Learned estimates of DFT results for materials that may not exist:

Within ML-r²SCAN+rVV10, VP4Se3I [#64] is found to have an elastic constant (C33) of 40 GPa.

Within ML-r²SCAN, Bi2SiO4S [#57] is found to have an elastic constant (C33) of 150 GPa.

Zr2Cu6Ga [#164] was studied in ML-r²SCAN, where its elastic constant (C33) equals 208 GPa.

HfNi2Si3 [#139] was studied in ML-r²SCAN, where its elastic constant (C33) equals 311 GPa.

SrTa4NbO9 [Cmcm] was studied in ML-r²SCAN, where its elastic constant (C33) equals 351 GPa.

MnGa2Te3Se [#1] was studied in ML-r²SCAN+rVV10, where its elastic constant (C33) equals 53 GPa.

Ca15La7Ge8N8 [P31m] was studied in ML-r²SCAN, where its elastic constant (C33) equals 110 GPa.

Within ML-r²SCAN+rVV10, WMoSe2O2 [#156] is found to have an elastic constant (C33) of 52 GPa.

Within ML-r²SCAN, Mg3P6O6N8 [#147] is found to have an elastic constant (C33) of 213 GPa.

ZrSe3 (zirconium triselenide) [#139] was studied in ML-r²SCAN, where its elastic constant (C33) equals 110 GPa.

Within ML-r²SCAN, Tb2Nb5Ge3 [#127] is found to have an elastic constant (C33) of 216 GPa.

HfNb5V6InSb3 [P6/mmm] was studied in ML-r²SCAN, where its elastic constant (C33) equals 238 GPa.

Within ML-r²SCAN, CaCuGe [#62] is found to have an elastic constant (C33) of 126 GPa.

HfNi2Pt [#123] was studied in ML-r²SCAN, where its elastic constant (C33) equals 322 GPa.

Pr3Th9Sc20S4 [#111] was studied in ML-r²SCAN, where its elastic constant (C33) equals 100 GPa.

Ni2RhSn4 [#166] was studied in ML-r²SCAN, where its elastic constant (C33) equals 202 GPa.

AlAsO3Se [#1] was studied in ML-r²SCAN, where its elastic constant (C33) equals 61 GPa.

Y4In4Ag [#129] was studied in ML-r²SCAN, where its elastic constant (C33) equals 93 GPa.

CoTi2S4 [#12] was studied in ML-r²SCAN, where its elastic constant (C33) equals 166 GPa.

Within ML-r²SCAN, Sr2PdAl3Ga4 [#115] is found to have an elastic constant (C33) of 110 GPa.

RbH3Se2O6 [#14] was studied in ML-r²SCAN, where its elastic constant (C33) equals 39 GPa.

PtTiSe4 [C2/m] was studied in ML-r²SCAN+rVV10, where its elastic constant (C33) equals 120 GPa.

Ti5RuPd4 [#123] was studied in ML-r²SCAN, where its elastic constant (C33) equals 235 GPa.

Within ML-r²SCAN+U, NaDyMgWO6 [#4] is found to have an elastic constant (C33) of 239 GPa.

Pd7GaP2Te2 [#139] was studied in ML-r²SCAN, where its elastic constant (C33) equals 178 GPa.

Pt2Au [Cmcm] was studied in ML-r²SCAN, where its elastic constant (C33) equals 277 GPa.

LaCuSi3 [#65] was studied in ML-r²SCAN, where its elastic constant (C33) equals 185 GPa.

SrMnF5 [#15] was studied in ML-r²SCAN, where its elastic constant (C33) equals 112 GPa.

La2InGe [#63] was studied in ML-r²SCAN+rVV10, where its elastic constant (C33) equals 101 GPa.

Within ML-r²SCAN, YNi2IrSi [P4/mmm] is found to have an elastic constant (C33) of 303 GPa.

Within ML-r²SCAN, La5Sc [#65] is found to have an elastic constant (C33) of 44 GPa.

LaMgAl [#74] was studied in ML-r²SCAN, where its elastic constant (C33) equals 90 GPa.